Rough figures, taken from calculations and perturbed at random.

Here the activation energy of diffusion for vacancy-assisted diffusion of substitutional nickel on tungsten sites in bcc W is given by approximate r2SCAN as 5.04 eV.
The approximate r2SCAN number for the activation energy of diffusion of vacancy-assisted diffusion of substitutional germanium on titanium sites in hcp Ti is about 3.04 eV.
Note that the approximate r2SCAN activation energy of diffusion for Mo migration by the vacancy mechanism in Cu (Fm-3m, fcc, on Cu's site, paired with a vacancy of Cu) is about 2.2 eV.
With the approximate r2SCAN functional, the activation energy of diffusion for vacancy-assisted diffusion of substitutional rhenium on tantalum sites in bcc Ta works out to about 4.72 eV.
The entry for Mn migration by the vacancy mechanism in Au (Fm-3m, fcc, on Au's site, paired with a vacancy of Au) records the approximate r2SCAN activation energy of diffusion as 1.6 eV.
In the approximate r2SCAN description of vacancy-assisted diffusion of substitutional gallium on tungsten sites in bcc W, the activation energy of diffusion is about 5.26 eV.
Question: For vacancy-assisted diffusion of substitutional vanadium on cobalt sites in hcp Co, what is the activation energy of diffusion in approximate r2SCAN? Answer: 3.02 eV.
Using approximate r2SCAN, we find that the activation energy of diffusion for vacancy-assisted diffusion of substitutional ruthenium on rhodium sites in fcc Rh is about 3.7 eV.
We consider vacancy-assisted diffusion of substitutional cobalt on tungsten sites in bcc W, for which the approximate r2SCAN activation energy of diffusion is 5.8 eV.
Our approximate r2SCAN estimate of the activation energy of diffusion for vacancy-assisted diffusion of substitutional ruthenium on molybdenum sites in bcc Mo is 4.6 eV.
The approximate r2SCAN data give the activation energy of diffusion for In migration by the vacancy mechanism in Ir (Fm-3m, fcc, on Ir's site, paired with a vacancy of Ir) as about 3.7 eV.
This section concerns Sn migration by the vacancy mechanism in Pt (Fm-3m, fcc, on Pt's site, paired with a vacancy of Pt), whose activation energy of diffusion in approximate r2SCAN is about 2.18 eV.
